Source of all values: a machine-learned model estimating the named method's output, not calculations or measurements. Some random noise has been added.

As for diamond cubic Si (Fd-3m) containing an interstitial aluminum atom attached to the Ga3V complex, the interstitial detachment energy (cost of moving the added interstitial far from the cluster, all species neutral) with surrogate hybrid DFT (HSE06) comes out at about 3.3 eV.
For chromium(110) on tungsten monoboride (112) (α-MoB structure) with an amount of hydrogen equivalent to 0.58 ML trapped beneath the film (remark: not checked against measurements), we find the surrogate DFT (r2SCAN) relaxed interfacial work of separation to be about 3.6 J/m2.
For Se on O's site next to interstitial Ta in rutile TiO2 (P42/mnm), the complex binding energy (neutral pair from neutral constituents, energy cost of separating the pair) at the surrogate hybrid DFT (HSE06) level of theory is about 0.0 eV.
As for molybdenum(110) on zirconium nitride (110) (rock salt structure) with 9.0 fluorine atoms per square nanometre between them (remark: not checked against measurements), the work of adhesion (energy per area to part the interface into relaxed surfaces, leaving the impurity where the energy is lower) with surrogate DFT (r2SCAN) comes out at 0.3 J/m2.
